At the ML-DFT-HSE06 level, tetragonal Y3Ge9WN17 (I4mm) shows an estimated Eg^dir of 3.2 eV.
According to ML-r2SCAN+rVV10, monoclinic Au2AgRbSe2 (C2/m) has an estimated Eg^dir of 1.7 eV.
According to ML-r2SCAN+rVV10, Y2S2BrCl (Pmm2) has an estimated Eg^dir of 3.2 eV.
According to ML-DFT-HSE06, tetragonal TaCu2NaSe4 (P-42m) has an estimated Eg^dir of 3.0 eV.
At the ML-GW (G0W0 from r2SCAN) level, orthorhombic SnIn2Cd4Li2Se9 (Pmn21) shows an estimated Eg^dir of 2.0 eV.
At the ML-DFT-HSE06 level, rhombohedral Ca3Rb2Ge4Te4O24 (R-3) shows an estimated Eg^dir of 4.5 eV.
According to ML-DFT-HSE06, orthorhombic Sn7Ta3Hf3GdO29 (Pnnm) has an estimated Eg^dir of 4.0 eV.
At the ML-DFT-HSE06 level, orthorhombic OsLa6O12 (Ama2) shows an estimated Eg^dir of 1.8 eV.
At the ML-DFT-HSE06 level, tetragonal Sr4SbAsO (I4mm) shows an estimated Eg^dir of 1.8 eV.
According to ML-DFT-HSE06, SnGe2O3F6 (P6/mmm) has an estimated Eg^dir of 4.8 eV.
According to ML-DFT-r2SCAN, triclinic Tl8SrBaO6 (P-1) has an estimated Eg^dir of 1.5 eV.
According to ML-DFT-HSE06, orthorhombic NbAu3S2Se2 (Cmm2) has an estimated Eg^dir of 2.0 eV.
At the ML-r2SCAN+rVV10 level, tetragonal La2Ba2Te2S3 (P4/nbm) shows an estimated Eg^dir of 1.4 eV.
According to ML-r2SCAN+rVV10, BaAgZnCl5 (C2/c) has an estimated Eg^dir of 3.7 eV.
At the ML-r2SCAN+rVV10 level, Na2Pb2S3 (P-3m1) shows an estimated Eg^dir of 1.6 eV.
According to ML-DFT-HSE06, orthorhombic Np2AtCl5 (Amm2) has an estimated Eg^dir of 3.2 eV.
According to ML-DFT-r2SCAN, monoclinic AgNaO2 (P21/c) has an estimated Eg^dir of 1.3 eV.
According to ML-DFT-r2SCAN, tetragonal MnSi6C5N2 (I-4m2) has an estimated Eg^dir of 1.4 eV.
At the ML-DFT-HSE06 level, cubic Ga6Ba4As12Po (I-43m) shows an estimated Eg^dir of 0.9 eV.
According to ML-DFT-r2SCAN, tetragonal YGe2NbO8 (I-4m2) has an estimated Eg^dir of 3.6 eV.
At the ML-r2SCAN+rVV10 level, monoclinic CdMn2Zr3Te3Se6 (Cm) shows an estimated Eg^dir of 0.6 eV.
According to ML-DFT-HSE06, orthorhombic BiCdCa2P (Cmc21) has an estimated Eg^dir of 1.0 eV.
According to ML-DFT-r2SCAN, orthorhombic Ta3AlN6 (Pna21) has an estimated Eg^dir of 1.6 eV.
At the ML-r2SCAN+rVV10 level, monoclinic TlCe4As3Se8S28 (P21/c) shows an estimated Eg^dir of 0.7 eV.